{"compound": "amorphous Zn83In9Sn8 oxide", "method": "ML-r²SCAN+rVV10", "remark": "a learned potential made the glass", "energy of formation from the elements [eV per atom]": -1.59}